Estimates, from a fitted model

compound | ML-estimated bulk modulus [GPa]
tetragonal NaRu$_{2}$As$_{2}$ [I4/mmm, tetragonal] = 68
MnPH$_{6}$CNO$_{5}$ = 38
YSi$_{12}$Fe$_{4}$ = 150
KGaSi2O6 = 75
Ti3Al1.1C1.7B0.1 = 160
Cu3O = 110
YGaGe = 78
V$_{2}$AsCo = 180
Ag$_{0.03}$Mn$_{0.9}$Ni$_{0.1}$O$_{2}$ = 150
ZrC$_{0.8869}$N$_{0.0771}$ = 220
Rh$_{2}$GeO$_{5}$ = 190
Ti1.4As0.6Al20.2 = 80
K$_{2}$AlH$_{5}$ = 21
Ho2Pd2O7 = 200
K(OsSb$_{3}$)$_{4}$ = 100
RbAlS$_{2}$ = 25
IH2 = 6.2
TlAsO4 = 74
Ag$_{3}$O$_{2}$Sb = 53
Er2Ge4N6C = 120
FeRuSi = 210
InH$_{2}$ = 16
ReRhCuAl = 220
BiBMo = 110